Calculated results with some random noise added

SnO (P4/nmm), N migration by the vacancy mechanism, tetragonal, on O's site, paired with a vacancy of O, charge -1 by approximate DFT-HSE06 (remark: In r2SCAN, at the highest saddle, a mostly filled level lies 0.15 eV above the host's conduction edge, so with that method's gap the defect may not hold this charge there) → migration energy in the (0 0 1) plane 2.12 eV
TaN (P-6m2), He migration by the interstitial mechanism, WC-type by approximate DFT-r2SCAN → migration barrier height along [0 0 1] 1.06 eV
fcc Al (#225), B<sub>i</sub> diffusion by approximate DFT-r2SCAN → migration barrier for 3D percolation 1.28 eV
corundum Al<sub>2</sub>O<sub>3</sub> (#167), diffusion of the Zr<sub>Al</sub>-Vac<sub>Al</sub> complex, 2- charge state by approximate DFT-r2SCAN → migration barrier for 3D percolation 2.79 eV
InP (F-43m), Ga migration by the interstitial mechanism, zinc-blende, charge +1 by approximate DFT-HSE06 → migration barrier for 3D percolation 1.41 eV
rock-salt ZrN (#225), diffusion of the Ru<sub>Zr</sub>-Vac<sub>Zr</sub> complex by approximate DFT-r2SCAN (remark: The lowest form has the vacancy as far from the guest as the definition allows, so they may repel, and be kept together only by the definition) → migration barrier for 3D percolation 2.77 eV
MgO (Fm-3m), Ar migration by the interstitial mechanism, rock-salt, charge 0 by approximate DFT-r2SCAN → migration barrier for 3D percolation 0.16 eV
garnet Y<sub>3</sub>Al<sub>5</sub>O<sub>12</sub> (#230), K<sub>i</sub> diffusion, 1+ charge state by approximate DFT-r2SCAN (remark: 1 of the search's elastic bands or relaxations gave no result, which could hide a lower path) → migration barrier for 3D percolation 1.2 eV